crystal & functional & remark & static dielectric constant \\
\hline
amorphous 76Al2O3-24P2O5 (mol%) & ML-r²SCAN & a learned potential made the glass & 6.71 \\